Al2ZnGeAs4 [I-42m, #121] by ML-DFT (r2SCAN) → B_0 73 GPa
Li3GaNi8Sn2 [Pm] by ML-DFT (r2SCAN) → B_0 129 GPa